# A fitted model's guesses for real and hypothetical materials

ML-r2SCAN+U predicts that MnTlVF6 (#5) has a mean sound speed of 1.82 km/s.